Machine-learning estimates, not calculations

Within ML-HSE06, a nearest-neighbor pair of interstitial Cu and Si at an O site in monoclinic HfO2 is found to have a binding energy of the +7 complex of -0.38 eV.
The nearest-neighbour pair of the O_i defect and Al occupying one B site in bulk hexagonal BN was studied in surrogate HSE06 (remark: shallow levels aren't counted), where its 0/-2 thermodynamic level below the CBM equals 2.43 eV.
The +2 state of Mn_i in SiC (4H) was studied in ML-predicted r2SCAN, where its migration barrier equals 2.85 eV.
A single Ge atom replacing Y next to Zn substituting for Y in bixbyite Y2O3 was studied in ML-predicted HSE06, where its binding energy for all-neutral constituents equals 3.88 eV.
Within ML-HSE06, Be occupying one Al site in the first coordination shell of an extra Cr atom between lattice sites in theta-Al2O3 (space group C2/m) (remark: shallow levels aren't counted) is found to have a thermodynamic charge transition level (+2/+1) from the valence band of 1.44 eV.
Within ML-HSE06, interstitial Li next to interstitial N in α-quartz SiO2 (space group P3221) is found to have a neutral binding energy of 5.43 eV.
A vacancy of Ti next to interstitial Na in anatase TiO2 (space group I41/amd) was studied in ML-HSE06 (remark: shallow levels aren't counted), where its location of ε(+1/-3) above the valence band edge equals 1.71 eV.
Within estimated HSE06, a complex of a Ge_Si substitution and Re replacing a Si atom in β-Si3N4 is found to have a binding energy at E_F = the conduction band's bottom of -1.22 eV.
Within ML-HSE06, a nearest-neighbor pair of substitutional phosphorus on the selenium sublattice and a nitrogen atom occupying a selenium site in bulk 2H-WSe2 is found to have a binding energy evaluated at mid-gap of -0.21 eV.
Within ML-estimated HSE06, interstitial vanadium adjacent to gallium-site zinc in β-Ga2O3 is found to have a binding energy (Zn(Ga)′ + vanadium(i)•• ⇌ (Zn(Ga)-vanadium(i))•, positive = bound) of 1.16 eV.
The first-neighbour pair formed by O occupying one As site and a single Li interstitial in zinc-blende GaAs (space group F-43m) was studied in ML-estimated HSE06 (remark: shallow levels aren't counted), where its transition level above valence band (+2/0) equals 0.46 eV.
A vacancy of Zr next to interstitial Cr in Hf0.5Zr0.5O2 in hafnia's polar orthorhombic form, with Hf and Zr in alternate (001) planes was studied in ML-predicted HSE06, where its complex binding energy, v_Zr(-4) + Cr_i(+2) → v_Zr–Cr_i(-2) equals 3.8 eV.